magnesium telluride/MgS0.0625Te0.9375 (substrate: CdTe(001)) by ML-HSE06 with spin–orbit coupling (remark: this method failed a lab check) → CBM of MgS0.0625Te0.9375 relative to MgTe -0.1 eV
Zn0.1875Cd0.8125Se/Cd0.5625Mg0.4375Se (substrate: GaSb(001)) by ML-HSE06 with spin–orbit coupling (remark: this method failed a lab check) → CBM of Cd0.5625Mg0.4375Se relative to Zn0.1875Cd0.8125Se 0.4 eV
GaAs0.5Sb0.5/In0.3125Al0.6875As0.8125P0.1875 on GaP(001) by ML-HSE06 with spin–orbit coupling (remark: this method failed a lab check) → CBM of In0.3125Al0.6875As0.8125P0.1875 relative to GaAs0.5Sb0.5 -0.2 eV
In0.4375Al0.5625As0.4375Sb0.5625/GaAs0.3125Sb0.6875 (substrate: In0.125Al0.875Sb(001)) by ML-HSE06 with spin–orbit coupling (remark: this method failed a lab check) → CBM of GaAs0.3125Sb0.6875 relative to In0.4375Al0.5625As0.4375Sb0.5625 -0.5 eV
In0.1875Ga0.8125As0.3125Sb0.6875/In0.125Ga0.875As0.625Sb0.375 (substrate: GaSb(001)) by ML-HSE06 with spin–orbit coupling (remark: this method failed a lab check) → CBM of In0.125Ga0.875As0.625Sb0.375 relative to In0.1875Ga0.8125As0.3125Sb0.6875 -0.2 eV
In0.25Ga0.75Sb/Al0.375Ga0.625As0.4375Sb0.5625 (substrate: In0.25Al0.75Sb(001)) by ML-HSE06 with spin–orbit coupling (remark: this method failed a lab check) → CBM of Al0.375Ga0.625As0.4375Sb0.5625 relative to In0.25Ga0.75Sb 0.1 eV
InAs0.1875P0.8125/In0.5625Ga0.4375Sb (substrate: GaAs(110)) by ML-HSE06 with spin–orbit coupling (remark: this method failed a lab check) → CBM of In0.5625Ga0.4375Sb relative to InAs0.1875P0.8125 -0.1 eV
Al0.1875Ga0.8125As0.25P0.75/Si0.96875Ge0.03125 (substrate: GaAs(001)) by ML-HSE06 with spin–orbit coupling (remark: this method failed a lab check) → CBM of Si0.96875Ge0.03125 relative to Al0.1875Ga0.8125As0.25P0.75 -0.7 eV